PmSn [Fm-3m, No. 225] | ML-r²SCAN (remark: 4f moments left out) | net moment: 0.000 μB per atom